Surrogate-model predictions

ML-HSE predicts that an aluminum-for-silicon substitution paired with a zinc-for-silicon substitution in low quartz (SiO2) has a binding energy (Al_Si′ + Zn_Si′′ ⇌ (Al_Si-Zn_Si)′′′, positive if bound) of -2.07 eV.
ML-HSE gives an indium-for-carbon substitution paired with a sulfur-for-carbon substitution in 4H-SiC a binding energy (In_C^× + S_C^•• ⇌ (In_C-S_C)^••, positive if bound) of 0.24 eV.
surrogate HSE predicts that Ca on Sc's site next to Ca on Sc's site in cubic Sc2O3 (Ia-3) (remark: shallow levels aren't counted) has a transition level (2-/0) above E_v of 1.1 eV.
ML-HSE predicts that an arsenic-for-titanium substitution paired with a manganese-for-titanium substitution in anatase (TiO2) has a binding energy (As_Ti^• + Mn_Ti^••• ⇌ (As_Ti-Mn_Ti)^••••, positive if bound) of 0.01 eV.
ML-predicted HSE predicts that Ag on Zr's site next to P on Si's site in ZrSiO4 (I41/amd) (remark: shallow levels aren't counted) has a double acceptor level (2-/-) below E_c of 4.58 eV.
ML-predicted HSE gives a germanium-for-gallium substitution paired with a tantalum-for-gallium substitution in GaN (remark: shallow levels aren't counted) a double donor level (+/2+) above E_v of 2.51 eV.
surrogate HSE gives a fluorine-for-arsenic substitution paired with a lithium interstitial in cubic BAs (F-43m) a binding energy (F_As^• + Li_i^• ⇌ (F_As-Li_i)^••, positive if bound) of 0.08 eV.
ML-estimated r²SCAN gives chlorine hopping between interstitial positions in Ge (charge state -1) a migration barrier of 1.11 eV.